Estimates from a network trained on simulations for materials that may not exist (not simulated directly)

| Formula | Space group | Method | γ_surf [J m-2] |
|---|---|---|---|
| orthorhombic PtTaSi(101) surface | No. 46 | ML-DFT (r2SCAN) | 2.0 |